Na2MnO2 (P21/c) / ML-HSE06 hybrid DFT / estimated min. direct gap: 2.44 eV
Fr₂KInBr₆ (Fm3̄m, cubic) / ML-r2SCAN+rVV10 / estimated min. direct gap: 3.08 eV
YPtF₇ (P2₁/c, monoclinic) / ML-r2SCAN meta-GGA / estimated min. direct gap: 2.95 eV
CaPa₂CSe₄ (R3̄m, rhombohedral) / ML-r2SCAN meta-GGA / estimated min. direct gap: 1.03 eV